Estimates, from a fitted model

# ML-estimated melting temperature [kelvin]; ML-estimated highest optical phonon frequency [cm⁻¹]; ML-estimated shear modulus [gigapascals]; ML-estimated Debye temperature [K]; ML-estimated formation enthalpy [eV/at.]
Yb2Si2Se7: 1300 464 19 200 -1.2
Li3Lu2Sb3: 1600 306 35 250 -0.9
Pd6Br4O2: 910 570 17 170 -0.42
Co3Nb: 1700 263 100 460 -0.15
Ho3Al5O12: 2300 873 110 640 -3.7
NaPt5 (P6/mmm): 1800 237 74 270 -0.13
Ag2HgSiS4: 1100 543 17 210 -0.42
FeSiPt: 1400 393 67 300 -0.49
LaZrSeCl5: 990 327 14 200 -2.3
Te0.05MgSe0.95: 1700 272 31 330 -1.5
SmEuO3: 2500 561 66 380 -3.6
Ho2MnO5: 2200 720 79 430 -3.2
Li6CuBr8: 690 308 10 200 -1.5
KCu: 590 193 5.2 150 0.15
CaTe3F14: 540 631 12 210 -2.5
Al0.95In0.05As: 1800 379 41 380 -0.57
GaFeCS: 1300 849 53 400 -0.29
CsAg: 580 105 4.5 95 0.00
BaPdTeS6: 930 414 14 210 -0.62
YTa6Mn2Nb8: 2100 294 58 280 -0.03
TaPdSn: 1600 209 48 230 -0.32
Mg2Te: 1300 253 18 250 -0.68
Nd(SiOs)2: 2400 422 90 330 -0.70
V2Si: 2200 471 110 590 -0.55